Rough figures, taken from calculations and perturbed at random

Crystal & Symmetry & System & Method & Remark & Result \\
\hline
polar orthorhombic HfO2 & - & nearest-neighbor pair of Ti in place of one Hf atom and Al replacing a Hf atom & approximate HSE06 & - & ε(0/-1) measured down from the conduction band edge 5.46 eV \\
GaN & P63mc & Ca on Ga moving with a neighbouring V_Ga [-4], wurtzite & approximate r2SCAN & The guest and the vacancy have formal charges of one sign, so they may repel, and be kept together only by the definition & migration energy (within the (0 0 1) plane) 2.33 eV \\
4H-SiC & - & O occupying one C site with one Ti atom in place of a host Si atom as its nearest neighbour & approximate HSE06 & - & binding energy (positive if they attract) (Fermi level at the conduction band's bottom) 1.98 eV \\
α-Al2O3 & - & complex of carbon on the aluminum site and nitrogen at an oxygen site & approximate HSE06 & - & binding energy (positive if they attract) (C_Al(-1) + N_O(-1) → C_Al–N_O(-2)) 2.02 eV \\